Estimated by a model fitted to DFT

Calculations on the Fm-3m TaN(100)/Immm Rb2PtS2(011) interface with ML-r²SCAN+rVV10 (remark: this method failed a lab check: work of separation) yield a work of separation of 0.7 J/m².

With ML-r²SCAN+rVV10, we obtain for the P6_3/mmc Sr(0001)/P-3m1 HfSe2(0001) interface (remark: this method failed a lab check: work of separation) a work of separation of 1.3 J/m².

Calculations on the P2_13 ZrOS(100)/Pm-3m SrTiO3(100) interface with ML-r²SCAN+rVV10 yield a work of separation of 2.4 J/m².

With ML-r²SCAN+rVV10, we obtain for the P-3m1 Co2AlSi2(11-20)/Pm-3m ErMg(110) interface a work of separation of 3.1 J/m².

With ML-r²SCAN+rVV10, we obtain for P-6m2 WC(10-10) on Cmcm NbB(010) a work of separation of 5.4 J/m².

Calculations on the R-3m Pt2Te3(0001)/P4/mmm K2PtCl4(100) interface with ML-r²SCAN+rVV10 (remark: this method failed a lab check: work of separation) yield a work of separation of 0.2 J/m².

Calculations on the Pm-3n Nb3Pt(100)/Pnma NiGe(011) interface with ML-r²SCAN+rVV10 yield a work of separation of 3.9 J/m².

With ML-r²SCAN+rVV10, we obtain for the Pm-3n Nb3Sn(110)/Fm-3m Co(110) interface a work of separation of 4.5 J/m².

Calculations on the CoAl(110)/Ta2C(0001) (anti-CdI2 structure) interface with ML-r²SCAN+rVV10 (remark: this method has passed no lab check, and failed one on pairs that react) yield a work of separation of 5.1 J/m².

With ML-r²SCAN+rVV10, we obtain for Fm-3m Al(100) on P21/m Ta2Se3(10-1) a work of separation of 0.6 J/m².

With ML-r²SCAN+rVV10, we obtain for the Pnma BiCuS2(001)/I-4 ZnAl2Te4(100) interface a work of separation of 0.2 J/m².

Calculations on the P6_3mc ZnO(11-20)/Pnma Cs2S(001) interface with ML-r²SCAN+rVV10 yield a work of separation of 0.6 J/m².

With ML-r²SCAN+rVV10, we obtain for Pm-3m ZrIr3(100) on R-3c Zr3O(10-11) a work of separation of 5.3 J/m².

With ML-r²SCAN+rVV10, we obtain for Fe(110) on VN(110) (rock salt structure) (remark: this method has passed no lab check, and failed one on pairs that react) a work of separation of 4.2 J/m².

Calculations on the Cccm SrGa2Te4(110)/P-3m1 TiS2(0001) interface with ML-r²SCAN+rVV10 yield a work of separation of 0.3 J/m².

With ML-r²SCAN+rVV10, we obtain for P-6m2 MoP(10-10) on P42/ncm AuI(001) (remark: this method failed a lab check: work of separation) a work of separation of 0.4 J/m².